Predictions of a model fitted to DFT

| Crystal | Functional | Unrelaxed work of separation [J/m²] |
|---|---|---|
| Rh(111)/single-layer SnSe contact | ML-r²SCAN+rVV10 | 2.00 |
| RuO₂(110)/single-layer WSe₂ contact | ML-r²SCAN+rVV10 | 0.42 |